Neural-network predictions for real and hypothetical materials:

Calculations on tetragonal MgS₂Se₂Zn₃ in No. 135 with ML-r2SCAN+rVV10, without spin-orbit coupling, averaged at 300 K, over all directions yield a mean hole mass of 0.87 mₑ. Calculations on MgAl2Si2O7(OH)2·H2O in Cmcm with ML-r2SCAN meta-GGA yield a hole mass of 2.76 m_e. With ML-r2SCAN+rVV10, we obtain for triclinic Bi₆H₆N₂O₃ in No. 2 a hole mass of 1.06 m_e. Calculations on Sc(HIrO3)(IrO3)·2H2O in P212121 with ML-r2SCAN+rVV10 yield a hole mass of 7.2 m_e. Calculations on trigonal CrH₆K₂Li in No. 164 with ML-r2SCAN meta-GGA yield a hole mass of 40 m_e. Calculations on monoclinic C₁₂H₁₄CaN₂O₈ in No. 12 with ML-r2SCAN+rVV10 yield a hole mass of 9.5 m_e. Calculations on orthorhombic O₆P₂Zn in No. 38 with ML-r2SCAN meta-GGA yield a hole mass of 3.11 m_e. Calculations on trigonal Fr₂HfO₈P₂ in No. 164 with ML-r2SCAN meta-GGA yield a hole mass of 6.2 m_e. Calculations on orthorhombic Mg₁₄O₁₆SrV in No. 47 with ML-r2SCAN+U yield a hole mass of 22.4 m_e. Calculations on Na4HfS4 in P42/nmc with ML-r2SCAN+rVV10 yield a hole mass of 3.3 m_e. Calculations on orthorhombic Cs₂K₉NaS₁₀Ti₂ in No. 72 with ML-r2SCAN+rVV10 yield a hole mass of 6.5 m_e. Calculations on trigonal Cl₆CsPbY in No. 149 with ML-r2SCAN+rVV10 yield a hole mass of 14.2 m_e. Calculations on orthorhombic AcCrO₄ in No. 63 with ML-r2SCAN+U yield a hole mass of 5.6 m_e. Calculations on orthorhombic O₃S₃SbTa in No. 70 with ML-r2SCAN+rVV10 yield a hole mass of 0.83 m_e. With ML-r2SCAN+rVV10, we obtain for tetragonal F₄Ga₂Hf in No. 139 a hole mass of 0.71 m_e. With ML-r2SCAN meta-GGA, we obtain for hexagonal Bi₃ErMo₅O₂₁ in No. 192 a hole mass of 2.40 m_e.